Surrogate-model predictions

Compound & Symmetry & Case & Theory & Result \\
\hline
Ga2O3 & C2/m & Co_i, q = +2, β-phase & ML-r2SCAN & migration energy 0.3 eV \\
Ge & - & Cr on Ge moving with a neighbouring V_Ge carrying total charge 0, diamond-cubic & estimated HSE06 & activation energy for migration 1.13 eV \\
zinc-blende AlAs & - & interstitially diffusing Zr carrying total charge +1 & surrogate HSE06 & kinetic barrier to long-range diffusion 2.18 eV \\
ZrO2 & P21/c & W migration by the interstitial mechanism, monoclinic, charge +4 & ML-estimated r2SCAN & energy barrier for diffusion (excluding formation) 2.38 eV \\